Estimates for ideal, clean interfaces

| formula | theory | remark | work of separation [J/m²] |
|---|---|---|---|
| DyH2 (110) deposited on AgBr (110) | estimated r2SCAN+rVV10 | this method failed a lab check: work of separation | 1.4 |
| Mo (110) deposited on ScAlN2 (110) [wurtzite (10-10)] | estimated r2SCAN+rVV10 | this method failed a lab check: work of separation | 2.45 |
| Ir2Si (100) deposited on RbLuS2 (0001) | estimated r2SCAN+rVV10 | this method failed a lab check: work of separation | 0.44 |
| Cu (100) deposited on ZnTiO3 (0001) | estimated r2SCAN+rVV10 | this method failed a lab check: work of separation | 1.31 |
| Al (001) on top of W-terminated CuAl2-type W2B (001) | estimated r2SCAN+rVV10 | this method has passed no lab check, and failed one on pairs that react | 4.45 |
| Fe3Al (110) deposited on MgAl2O4 (110) | estimated r2SCAN+rVV10 | this method failed a lab check: work of separation | 1.76 |
| Mo3Te4 (10-11) deposited on Os (0001) | estimated r2SCAN+rVV10 | - | 1.96 |
| CaO2 (001) deposited on SrMg2N2 (0001) | estimated r2SCAN+rVV10 | - | 1.9 |
| LaPd3 (100) deposited on Sb2Te2Se (0001) | estimated r2SCAN+rVV10 | this method failed a lab check: work of separation | 1.41 |
| Ga2AsP (001) [zincblende (100)] deposited on KMgH3 (100) | estimated r2SCAN+rVV10 | - | 0.92 |
| Y(0001) on Mo2C(110) (ζ-Fe2N structure) | estimated r2SCAN+rVV10 | this method has passed no lab check, and failed one on pairs that react | 3.62 |
| Pt3Te4 (0001) deposited on Na2O (111) | estimated r2SCAN+rVV10 | this method failed a lab check: work of separation | 0.49 |
| Nb6C5 (11-1) deposited on Mo2B (211) | estimated r2SCAN+rVV10 | - | 4.02 |
| Zr (0001) deposited on LiBr (100) | estimated r2SCAN+rVV10 | this method failed a lab check: work of separation | 0.57 |
| LiGa (110) deposited on rhombohedral LaAlO3 (11-20) | estimated r2SCAN+rVV10 | this method failed a lab check: work of separation | 1.06 |
| Fm-3m ScAs(100) on Pnnm CuSe2(001) | estimated r2SCAN+rVV10 | - | 0.94 |
| P42/n Zr3Si(100) on Pm-3m ZrRh3(100) | estimated r2SCAN+rVV10 | - | 4.94 |
| Mo (110) deposited on SrZnF4 (101) | estimated r2SCAN+rVV10 | this method failed a lab check: work of separation | 1.29 |
| MnAl (001) deposited on YB4 (001) | estimated r2SCAN+rVV10 | - | 4.21 |
| CaTi2O4 (001) deposited on HfB2 (10-11) | estimated r2SCAN+rVV10 | - | 2.05 |
| Sb (0001) on top of rock salt-type VN (001) | estimated r2SCAN+rVV10 | this method has passed no lab check, and failed one on pairs that react | 0.8 |
| Ru2Si (010) deposited on AuZn (110) | estimated r2SCAN+rVV10 | - | 3.4 |
| LaRu2 (111) deposited on MoSi2 (110) | estimated r2SCAN+rVV10 | - | 3.04 |
| Fd-3m HfMo2(111) on Pnma LaCrO3(110) | estimated r2SCAN+rVV10 | this method failed a lab check: work of separation | 3.22 |